Machine-learning estimates, not calculations

B2 TiTc(100)/tetragonal TaTe₄(100) interface; ML-estimated r2SCAN+rVV10; ideal work of separation (W_sep): 2.46 J m⁻²
cubic Fe(100)/cubic BaSe(100) interface; ML-estimated r2SCAN+rVV10 (remark: this method failed a lab check: work of separation); ideal work of separation (W_sep): 0.8 J m⁻²
monoclinic NbTe₂(201̄)/rhombohedral ZnPdF₆(011̄2) interface; ML-estimated r2SCAN+rVV10 (remark: this method failed a lab check: work of separation); ideal work of separation (W_sep): 0.53 J m⁻²
tetragonal LaOF(101)/orthorhombic Ag₂BaSnS₄(100) interface; ML-estimated r2SCAN+rVV10; ideal work of separation (W_sep): 0.59 J m⁻²
1T-PtTe₂(0001)/bcc Nb(110) interface; ML-estimated r2SCAN+rVV10; ideal work of separation (W_sep): 2.07 J m⁻²
rhombohedral AlF₃(112̄0)/rhombohedral RbTbSe₂(101̄1) interface; ML-estimated r2SCAN+rVV10; ideal work of separation (W_sep): 0.61 J m⁻²
cubic Mo₃Ge(100)/hexagonal YCu₅(101̄0) interface; ML-estimated r2SCAN+rVV10; ideal work of separation (W_sep): 3.38 J m⁻²
Ni(001)/N-terminated Ta₂N(1̄21̄1); ML-estimated r2SCAN+rVV10 (remark: this method has passed no lab check, and failed one on pairs that react); separation work: 4.21 J m⁻²
orthorhombic Sr₂Ge(100)/hexagonal BeO(0001)A interface; ML-estimated r2SCAN+rVV10; ideal work of separation (W_sep): 1.3 J m⁻²
cubic VN(100)/fcc Pt(111) interface; ML-estimated r2SCAN+rVV10; ideal work of separation (W_sep): 2.74 J m⁻²
cubic ZnAl₂O₄(110)/cubic BaSnO₃(110) interface; ML-estimated r2SCAN+rVV10; ideal work of separation (W_sep): 3.04 J m⁻²
cubic SrTiO₃(100)/PbFCl-type BaHCl(001) interface; ML-estimated r2SCAN+rVV10; ideal work of separation (W_sep): 0.44 J m⁻²
P63/mcm Hf5Al3N(10-10) on Pm-3m LaCd(100); ML-estimated r2SCAN+rVV10; ideal work of separation (W_sep): 2.35 J m⁻²
hexagonal TaS₂(0001)/tetragonal Pb₂ZrTiO₆(100) [perovskite (110)] interface; ML-estimated r2SCAN+rVV10 (remark: this method failed a lab check: work of separation); ideal work of separation (W_sep): 0.56 J m⁻²
tetragonal MoO₂(001)/tetragonal TmOI(001) interface; ML-estimated r2SCAN+rVV10 (remark: this method failed a lab check: work of separation); ideal work of separation (W_sep): 0.63 J m⁻²
CuZn(110)/OsB₂(110); ML-estimated r2SCAN+rVV10 (remark: this method has passed no lab check, and failed one on pairs that react); separation work: 3.02 J m⁻²
rhombohedral CdCl₂(0001)/monoclinic PbTi₃O₇(101) interface; ML-estimated r2SCAN+rVV10; ideal work of separation (W_sep): 0.22 J m⁻²
tetragonal MnIr(112)/trigonal Ti₃O(101̄1) interface; ML-estimated r2SCAN+rVV10; ideal work of separation (W_sep): 4.5 J m⁻²
Fm-3m DyH2(110) on P42/mnm GeO2(100); ML-estimated r2SCAN+rVV10 (remark: this method failed a lab check: work of separation); ideal work of separation (W_sep): 2.02 J m⁻²
tetragonal CuAu(110)/fcc Ag(100) interface; ML-estimated r2SCAN+rVV10; ideal work of separation (W_sep): 2.45 J m⁻²
hexagonal Ho(0001)/hexagonal Pd₂Si(0001) interface; ML-estimated r2SCAN+rVV10; ideal work of separation (W_sep): 3.8 J m⁻²
tetragonal TiAl₃(112)/rhombohedral KPrO₂(101̄4) interface; ML-estimated r2SCAN+rVV10 (remark: this method failed a lab check: work of separation); ideal work of separation (W_sep): 0.86 J m⁻²
monoclinic HfS₃(001)/orthorhombic Ba₂ZnBi₂(010) interface; ML-estimated r2SCAN+rVV10; ideal work of separation (W_sep): 0.73 J m⁻²
orthorhombic W₂C(101)/cubic Fe(111) interface; ML-estimated r2SCAN+rVV10; ideal work of separation (W_sep): 4.8 J m⁻²
cubic CsPbF₃(100)/monoclinic Ga₂O₃(100) interface; ML-estimated r2SCAN+rVV10; ideal work of separation (W_sep): 0.47 J m⁻²
TiN(001) on ZnF2(110) (rutile structure); ML-estimated r2SCAN+rVV10 (remark: this method failed a lab check: a work of adhesion's change between two substrates); separation work: 1.05 J m⁻²
palmierite-type Sr₃V₂O₈(0001)/cubic BaO(100) interface; ML-estimated r2SCAN+rVV10; ideal work of separation (W_sep): 0.67 J m⁻²
cubic La(111)/cubic TiRu(100) interface; ML-estimated r2SCAN+rVV10; ideal work of separation (W_sep): 4.12 J m⁻²
orthorhombic Ag₃Sn(001)/orthorhombic Si₂N₂O(010) interface; ML-estimated r2SCAN+rVV10 (remark: this method failed a lab check: work of separation); ideal work of separation (W_sep): 1.28 J m⁻²
Os(0001)/LaB₆(111); ML-estimated r2SCAN+rVV10 (remark: this method has passed no lab check, and failed one on pairs that react); separation work: 3.18 J m⁻²
I4/mcm Mo5Si3(101) on C2/m Nb2Se(100); ML-estimated r2SCAN+rVV10; ideal work of separation (W_sep): 2.75 J m⁻²
Pnma SrRuO3(010) on I4/mmm ZrH2(101); ML-estimated r2SCAN+rVV10; ideal work of separation (W_sep): 3.79 J m⁻²